formula & symmetry & functional & estimated bandgap [eV] \\
\hline
FeLu$_2$O$_4$ & Fd-3m, no. 227 & ML-HSE & 2.88 \\
TiSnO$_4$ & P2/c, no. 13 & ML-HSE & 4.34 \\
RbTlGe$_2$Se$_6$ & P1, no. 1 & ML-HSE & 2.10 \\
SrBa$_2$(VO$_4$)$_2$ & R-3m, no. 166 & ML-DD-RSH-CAM with spin-orbit coupling & 7.06 \\
CsSi3BP4 & Pbcm & ML-evGW0 & 2.62 \\
Rb2O2 & Immm & ML-G0W0 with spin-orbit coupling & 4.72 \\
Be2Te7Cl6 & Pm & ML-HSE & 1.42 \\
K3La2Mo9S16 & Cmcm & ML-HSE & 0.15 \\
Ca6Al2PN5 & Pm-3m & ML-GW (G0W0@r2SCAN) & 2.13 \\
KBa$_2$TcN$_4$ & Pmmn, no. 59 & ML-HSE & 2.55 \\
NaCdBSe3 & P-1 & ML-HSE & 2.70 \\
Cs$_2$V$_2$O$_5$ & P1, no. 1 & ML-HSE & 2.59 \\
Ba$_4$SbAsO & I4mm, no. 107 & ML-HSE06+D3 & 1.22 \\
TlSnF5 & C2/c & ML-HSE & 4.94 \\
MgCr$_2$Ga$_2$SnO$_9$ & R3, no. 146 & ML-HSE & 4.44 \\
Si$_2$GeTe$_3$C$_3$Se$_3$ & P2$_1$/c, no. 14 & ML-HSE & 1.31 \\
SiOS & C2, no. 5 & ML-DD-r2SCANH with spin-orbit coupling & 6.62 \\
LiNiGaZn & C2/m & ML-HSE & 0.00 \\
hafnyl nitrate (HfO(NO$_3$)$_2$) & R-3, no. 148 & ML-HSE & 5.06 \\
Zn2HgSe3 & Cmc21 & ML-G0W0 with spin-orbit coupling & 1.51 \\
Sr$_3$In$_2$Bi$_4$ & Pnnm, no. 58 & ML-HSE & 0.00 \\
CsCuCl$_2$F & Fmmm, no. 69 & ML-HSE & 2.87 \\
CdSnO$_2$(OH)$_2$ & Cm, no. 8 & ML-HSE & 3.19 \\
LiPoS$_2$Br & P2$_1$/m, no. 11 & ML-HSE & 2.05 \\